Surrogate-model predictions

Crystal  Theory  Remark  Work of separation W_sep [J/m2]
P6/mmm VB2(10-11) on Pnma SrZnO2(001)  ML-estimated r2SCAN+rVV10  this method failed a lab check: work of separation  1.57
V₃Sn(100) [Pm3̄n] deposited on TbZn(100) [Pm3̄m]  ML-estimated r2SCAN+rVV10  -  3.46
Al(111) [Fm3̄m] deposited on CuAu(001) [P4/mmm]  ML-estimated r2SCAN+rVV10  -  3.1
FePt(001) [P4/mmm] deposited on MoC(101̄0) [P6̄m2]  ML-estimated r2SCAN+rVV10  -  5.15
B₁₃C₂(0001) [R3̄m] deposited on Pt(100) [Fm3̄m]  ML-estimated r2SCAN+rVV10  -  5.01
Pnma BaI2(001) on P63/mmc LiO(0001)  ML-estimated r2SCAN+rVV10  -  0.54
LiTl(110) [Pm3̄m] deposited on CaCl₂(010) [Pnnm]  ML-estimated r2SCAN+rVV10  this method failed a lab check: work of separation  0.4
Cs(100) [Im3̄m] deposited on BiOI(001) [P4/nmm]  ML-estimated r2SCAN+rVV10  this method failed a lab check: work of separation  0.68
FePt(101) [P4/mmm] deposited on Li₂CeN₂(0001) [P3̄m1]  ML-estimated r2SCAN+rVV10  this method failed a lab check: work of separation  1.12
HfSi₂(111)–Au(111) interface  ML-estimated r2SCAN+rVV10  this method has passed no lab check, and failed one on pairs that react  2.29
GdSb(100) [Fm3̄m] deposited on V₈N(100) [P4₂/mnm]  ML-estimated r2SCAN+rVV10  -  2.89
Cu3Au(111) on YF3(001) (β-YF3 structure)  ML-estimated r2SCAN+rVV10  this method failed a lab check: a work of adhesion's change between two substrates  0.65
SrGa₄(101) [I4/mmm] deposited on Y₅Ge₃(101̄0) [P6₃/mcm]  ML-estimated r2SCAN+rVV10  -  2.45
Pm-3m LaPb3(111) on I4/mmm ZrH2(101)  ML-estimated r2SCAN+rVV10  -  1.39
Mo₂N(100) [I4₁/amd] deposited on YMg(110) [Pm3̄m]  ML-estimated r2SCAN+rVV10  -  2.81
Ni₂In₃(101̄0) [P3̄m1] deposited on Nb₃Se₄(101̄0) [P6₃/m]  ML-estimated r2SCAN+rVV10  -  1.51
InBi(102) [P4/nmm] deposited on NiAl(110) [Pm3̄m]  ML-estimated r2SCAN+rVV10  -  1.39
Fm-3m Ni(100) on F-43m BeS(110)  ML-estimated r2SCAN+rVV10  this method failed a lab check: work of separation  1.72
PbSe(100) [Fm3̄m] deposited on Te₂SO₇(010) [Pmn2₁]  ML-estimated r2SCAN+rVV10  -  0.18
Ta₂GaC(0001) [P6₃/mmc] deposited on Zr₅Al₃C(101̄0) [P6₃/mcm]  ML-estimated r2SCAN+rVV10  -  4.32
TiSi(001) [Pnma] deposited on HoRh(110) [Pm3̄m]  ML-estimated r2SCAN+rVV10  -  2.91
Cr₅B₃(112) [I4/mcm] deposited on Hf(101̄1) [P6₃/mmc]  ML-estimated r2SCAN+rVV10  -  5.04
Cmcm BaPd(010) on Imma SiB3(100)  ML-estimated r2SCAN+rVV10  this method failed a lab check: work of separation  2.25
Fm-3m K2PdCl6(110) on P4/nmm LaOF(100)  ML-estimated r2SCAN+rVV10  -  0.44